# Learned estimates of DFT results for possibly hypothetical materials (not first-principles results)

Q: What does ML-r2SCAN+rVV10 give for MnNb2O6 [C2/m, No. 12]?
A: The constant-volume specific heat capacity at 298 K is 0.496 J/g·K.